According to ML-r2SCAN+rVV10, rhombohedral CaPdO3(11-23) [R-3, #148] has an ionization energy of 5.3 eV. According to ML-DFT (r2SCAN), monoclinic Mg2Be(CN2)3(100) [Pc, #7] has an ionization energy of 5.8 eV. According to ML-r2SCAN+rVV10, the (010) surface of AgZnBSe3 [Pc] has an ionization energy of 5.7 eV. At the ML-r2SCAN+U level, tetragonal SrMn4O5(110) [I-4, #82] shows an ionization energy of 3.5 eV. According to ML-r2SCAN+rVV10, monoclinic Tl2CuTaTe4(100) [C2/c, #15] has an ionization energy of 4.6 eV. At the ML-DFT (r2SCAN) level, rhombohedral TlSeO4(3-2-12) [R-3, #148] shows an ionization energy of 7.8 eV. At the ML-DFT (r2SCAN) level, orthorhombic Mg2ZnS3(110) [Cmc21, #36] shows an ionization energy of 6.8 eV. According to ML-r2SCAN+rVV10, the (001) surface of Li2LaYPb2S6 [Pnma] has an ionization energy of 5.2 eV. At the ML-r2SCAN+rVV10 level, the (112) surface of BaThN2 [P4/nmm] shows an ionization energy of 2.4 eV. According to ML-DFT (r2SCAN), monoclinic Cs2SbF8(10-1) [C2/m, #12] has an ionization energy of 8.7 eV. At the ML-DFT (r2SCAN) level, the (211) surface of SmZnSbO4 [Fd-3m] (remark: 4f levels left out) shows an ionization energy of 4.8 eV. According to ML-DFT (r2SCAN), the (311) surface of Cs2BiTlCl6 [Fm-3m] has an ionization energy of 5.6 eV. At the ML-DFT (r2SCAN) level, tetragonal YPaGe2O8(110) [I-4m2, #119] shows an ionization energy of 7.5 eV. At the ML-DFT (r2SCAN) level, orthorhombic Sr2Sb2Te5(113) [P212121, #19] shows an ionization energy of 4.8 eV. According to ML-r2SCAN+D4, triclinic Cd4O3S(001) [P-1, #2] has an ionization energy of 5.8 eV. At the ML-r2SCAN+rVV10 level, triclinic C8H8NO9Pr(001) [P-1, #2] (remark: 4f levels left out) shows an ionization energy of 6.5 eV. According to ML-DFT (PBEsol), cubic CsSr7O7F(100) [P213, #198] has an ionization energy of 3.1 eV. At the ML-DFT (r2SCAN) level, the (100) surface of SnSi2O5 [Pnma] shows an ionization energy of 5.7 eV. At the ML-DFT (r2SCAN) level, monoclinic In2AlRhO6(100) [P21/m, #11] shows an ionization energy of 5.2 eV. According to ML-DFT (r2SCAN), monoclinic Cu2Ge2O5(010) [Cc, #9] has an ionization energy of 5.4 eV. According to ML-DFT (r2SCAN), the (131) surface of Ca5As8 [C2/m] has an ionization energy of 4.2 eV. According to ML-r2SCAN+rVV10, monoclinic NaTl3S2(10-1) [C2/m, #12] has an ionization energy of 4.1 eV. According to ML-r2SCAN+rVV10, the (10-10) surface plane of trigonal NiIn2S4 (nickel thioindate) [P-3m1, #164] has an ionization energy of 5.4 eV. At the ML-r2SCAN+D4 level, monoclinic Cs3K9Rb2Li4F18(100) [Pm, #6] shows an ionization energy of 5.8 eV.